Machine-learning estimates, not calculations

Within ML-estimated HSE06, an indium dopant on a zinc site paired with an iodine dopant on a selenium site in zinc-blende ZnSe (F-43m, no. 216) (remark: shallow levels aren't counted) is found to have a (+2/0) CTL below the CBM of 0.15 eV. Within ML-predicted HSE06, the carbon interstitial paired with a vacant oxygen site in alpha-aluminium oxide (remark: shallow levels aren't counted) is found to have a (0/−1) CTL below the CBM of 2.55 eV. An iron dopant on a zirconium site paired with a cadmium dopant on a zirconium site in ordered Hf0.5Zr0.5O2 (Pc, no. 7) (alloy with ordered site occupancy) was studied in surrogate HSE06 (remark: shallow levels aren't counted), where its (+2/+1) CTL below the CBM equals 5.21 eV. A native oxygen interstitial paired with an yttrium dopant on a zirconium site in monoclinic zirconium oxide (P21/c, no. 14) was studied in ML-predicted HSE06 (remark: shallow levels aren't counted), where its (+2/+1) CTL below the CBM equals 4.78 eV. A lutetium dopant on a hafnium site paired with a carbon dopant on a hafnium site in monoclinic hafnium dioxide (P21/c, no. 14) was studied in estimated HSE06 (remark: shallow levels aren't counted), where its (+2/+1) CTL below the CBM equals 5.15 eV. The sodium interstitial paired with a vacant indium site in cubic indium sesquioxide was studied in ML-HSE06 (remark: shallow levels aren't counted), where its (+1/−2) CTL below the CBM equals 1.06 eV.